# Surrogate-model predictions for real and hypothetical materials

Crystal  Symmetry  Functional  Cohesive energy (E_coh) [eV atom⁻¹]
rhombohedral YSc2Pd4Ga intermetallic  R-3m, rhombohedral  ML-DFT-r2SCAN  4.79
orthorhombic Ti4Ga2Os15Ru9O50  Amm2, orthorhombic  ML-DFT-r2SCAN  5.74